a (0001)-oriented Hf$_2$ZrB$_6$ surface [P6/mmm] was studied in ML-r2SCAN, where its surface energy equals 3.69 J m-2. the BaO-terminated BaTiO$_3$(001)–Sn(100) interface was studied in ML-r²SCAN+rVV10 with HSE06 band edges, where its electron injection barrier equals 1.17 eV. Within ML-r2SCAN, a (001)-oriented Ba$_7$ZrTa$_{16}$O$_{48}$ surface [P1] (from the bulk band edges) is found to have an ionisation energy of 2.91 eV. Within an ML model of a dielectric-dependent hybrid+SOC, the junction between AgTaO$_3$ and KNbO$_3$, coherently strained to (001)-oriented PrScO$_3$ (remark: this method failed a lab check) is found to have a conduction-band offset (KNbO$_3$ minus AgTaO$_3$) of -0.75 eV. Within ML-r2SCAN, ZnAlNOF$_6$ [R3m] is found to have an effective mass of holes of 11.8 m_0. The (0001) surface of Sc4Pt2Au [R-3m] was studied in ML-r2SCAN, where its surface energy equals 1.13 J m-2. Within ML-r²SCAN+rVV10, monolayer HfS$_2$ on a ZrSiSe electrode is found to have an unrelaxed work of adhesion of 0.25 J m-2. Hf$_2$TiO$_6$ [P4$_2$/mnm] was studied in ML-r²SCAN+rVV10, where its CBM effective mass equals 3.6 m_0. Rb6Li4Sr5Mg5H30 [R3m] was studied in ML-r2SCAN, where its high-frequency dielectric constant ε$_∞$ (r2SCAN) equals 3.39. GeSiN$_2$ [Pna2$_1$] was studied in ML-r2SCAN, where its formation energy equals -0.59 eV per atom. Within ML-r²SCAN+rVV10, amorphous Sb37Ge7Se56 (remark: a learned potential made the glass) is found to have an energy of formation from the elements of -0.16 eV per atom. Ti–Zr–Si–O glass (16.3 at.% Ti, 14.7 at.% Zr, 2.3 at.% Si and 66.7 at.% O) was studied in ML-r²SCAN with HSE06's shift (remark: a learned potential made the glass; this method failed a lab check), where its estimated Tauc gap equals 4.24 eV. a (0001)-oriented Ta$_2$PtB$_3$C$_3$As surface [R3] was studied in ML-r2SCAN, where its surface energy equals 1.13 J m-2. Co2Si on InP(001) was studied in ML-r2SCAN, where its interface energy E$_{int}$ equals 1.22 J m-2. Within ML-r²SCAN+rVV10, Zr–Hf–O–N glass (25.2 at.% Zr, 10.3 at.% Hf, 51.6 at.% O and 12.9 at.% N) (remark: a learned potential made the glass) is found to have a gravimetric density of 6.79 g/cc. Within ML-r2SCAN, amorphous Si73Y27 oxynitride with 40% N (remark: a learned potential made the glass) is found to have an estimated band gap (tail states included) of 3.53 eV.